Rough figures, taken from calculations and perturbed at random.

We report the approximate r2SCAN (Ansatz, unrelaxed, spin orbit: False) ΦBn shift for Sb_Si at the a-Ti0.50(Si,Ge)0.50/Si0.5Ge0.5 contact (sample 2, plane 5, site 1, neighbours: 2 Ge, 2 Si) as about -0.55 eV.
In the approximate HSE06 (VASP, unrelaxed, k points: 4) description of As for Si in the film (site 8, with 6 Ti and 2 Si as neighbours) at a contact of amorphous Ti0.62Si0.38 on Si, sample 1, the ΦBn shift is 0.02 eV.
The approximate r2SCAN (VASP, relaxed) data give the ΦBn shift for Sb for Si in plane 4 (site 1, with 1 Ge and 3 Si as neighbours) at a contact of amorphous Ti0.50(Si,Ge)0.50 on Si0.5Ge0.5, sample 4 as -0.58 eV.
For a system consisting of the sulfur impurity occupying silicon site 2 in plane 2, surrounded by 4 Si, at an amorphous Pt0.50Si0.50 contact on silicon (sample 4), the approximate HSE06 with spin–orbit coupling ΦBn shift is about -0.79 eV.
Note that the approximate r2SCAN (VASP, relaxed, k points: 6) ΦBn shift for Ga for Ge in plane 5 (site 3, with 1 Ge and 3 Si as neighbours) at a contact of amorphous Ti0.50(Si,Ge)0.50 on Si0.5Ge0.5, sample 4 is about 0.80 eV.
